Estimates for ideal, clean interfaces

half-Heusler YNiSb(100)/tetragonal Sr2TiO4(001) junction by ML-estimated r2SCAN+rVV10 → ideal work of separation 1.02 J/m²
cubic LaRh2(111)/TaN(11-20) [P-62m] junction by ML-estimated r2SCAN+rVV10 → ideal work of separation 2.76 J/m²
orthorhombic BaPd(010)/tetragonal AgGaS2(110) junction by ML-estimated r2SCAN+rVV10 (remark: this method failed a lab check: work of separation) → ideal work of separation 1.17 J/m²
cubic Nb3Ge(111)/rhombohedral Sb2Te3(0001) junction by ML-estimated r2SCAN+rVV10 (remark: this method failed a lab check: work of separation) → ideal work of separation 2.41 J/m²
I41/amd Mo2N(001) on F-43m ScNiSb(100) by ML-estimated r2SCAN+rVV10 (remark: this method failed a lab check: work of separation) → ideal work of separation 2.69 J/m²
Cd(0001) on Ta-ended Ta2AlC(0001) (211 MAX structure) by ML-estimated r2SCAN+rVV10 (remark: this method has passed no lab check, and failed one on pairs that react) → ideal work of separation 3.09 J/m²
trigonal CaMg2As2(0001)/cubic CdF2(111) junction by ML-estimated r2SCAN+rVV10 → ideal work of separation 1.02 J/m²
tetragonal CsN3(101)/rhombohedral RbSmSe2(10-11) junction by ML-estimated r2SCAN+rVV10 → ideal work of separation 0.53 J/m²
cubic GaN(111)B/hexagonal BN(0001) junction by ML-estimated r2SCAN+rVV10 → ideal work of separation 0.48 J/m²
Fm-3m ScSe(100) on Fm-3m Ir(111) by ML-estimated r2SCAN+rVV10 → ideal work of separation 2.99 J/m²
bcc Cs(110)/orthorhombic MgB4(101) junction by ML-estimated r2SCAN+rVV10 (remark: this method failed a lab check: work of separation) → ideal work of separation 0.75 J/m²
wurtzite-derived Mg2PN3(100)/rhombohedral MgCN2(11-20) junction by ML-estimated r2SCAN+rVV10 → ideal work of separation 0.88 J/m²
tetragonal TaMoN(001)/orthorhombic YF3(010) junction by ML-estimated r2SCAN+rVV10 (remark: this method failed a lab check: work of separation) → ideal work of separation 0.58 J/m²
P-4m2 Si3Ge(110) [diamond structure (100)] on Fm-3m LuN(100) by ML-estimated r2SCAN+rVV10 → ideal work of separation 1.59 J/m²
cubic ErAuSn(110)/rhombohedral AlF3(10-14) junction by ML-estimated r2SCAN+rVV10 → ideal work of separation 1.19 J/m²
cubic LaPt2(111)/L12 NbRh3(111) junction by ML-estimated r2SCAN+rVV10 → ideal work of separation 3.69 J/m²
Fm-3m Co2FeAl(100) on Fm-3m Rh(100) by ML-estimated r2SCAN+rVV10 → ideal work of separation 4.81 J/m²
I4/mmm VNi3(001) on Fm-3m NaI(100) by ML-estimated r2SCAN+rVV10 (remark: this method failed a lab check: work of separation) → ideal work of separation 0.68 J/m²
Ir(111) on B-ended MgB2(0001) (aluminium diboride structure) by ML-estimated r2SCAN+rVV10 (remark: this method has passed no lab check, and failed one on pairs that react) → ideal work of separation 4.92 J/m²
Al(111) on a LaAlO3(10−14) (rhombohedral perovskite structure) substrate by ML-estimated r2SCAN+rVV10 (remark: this method failed a lab check: a work of adhesion's change between two substrates) → ideal work of separation 1.25 J/m²
cubic SiGe(110)/rhombohedral SmSI(0001) junction by ML-estimated r2SCAN+rVV10 → ideal work of separation 0.24 J/m²
orthorhombic Ir2Si(001)/tetragonal CuAlS2(101) junction by ML-estimated r2SCAN+rVV10 (remark: this method failed a lab check: work of separation) → ideal work of separation 1.64 J/m²
cubic RuAl(110)/rhombohedral Ti2O3(01-12) junction by ML-estimated r2SCAN+rVV10 → ideal work of separation 2.54 J/m²
hexagonal Ru(10-10)/rhombohedral KPrS2(10-14) junction by ML-estimated r2SCAN+rVV10 (remark: this method failed a lab check: work of separation) → ideal work of separation 1.85 J/m²
I4/mmm La2BiO2(103) on Fm-3m Au(110) by ML-estimated r2SCAN+rVV10 → ideal work of separation 1.52 J/m²
cubic Nb3Al2C(110)/CrB-type NiB(110) junction by ML-estimated r2SCAN+rVV10 → ideal work of separation 4.41 J/m²
orthorhombic ScSi(010)/rhombohedral RbIO3(11-20) junction by ML-estimated r2SCAN+rVV10 (remark: this method failed a lab check: work of separation) → ideal work of separation 2.81 J/m²
C40 NbGe2(0001)/cubic Mg2Sn(111) junction by ML-estimated r2SCAN+rVV10 (remark: this method failed a lab check: work of separation) → ideal work of separation 1.71 J/m²
Pnma SrNbO3(010) on Pm-3m LuPd(110) by ML-estimated r2SCAN+rVV10 → ideal work of separation 1.96 J/m²
fcc Rh(100)/hexagonal PtSn(10-10) junction by ML-estimated r2SCAN+rVV10 → ideal work of separation 3.22 J/m²
La(001) on a Re-ended ReB2(0001) (rhenium diboride structure) substrate by ML-estimated r2SCAN+rVV10 (remark: this method has passed no lab check, and failed one on pairs that react) → ideal work of separation 2.94 J/m²
Ni(001) on a Co-ended CoSi(111) (FeSi structure) substrate by ML-estimated r2SCAN+rVV10 (remark: this method has passed no lab check, and failed one on pairs that react) → ideal work of separation 4.03 J/m²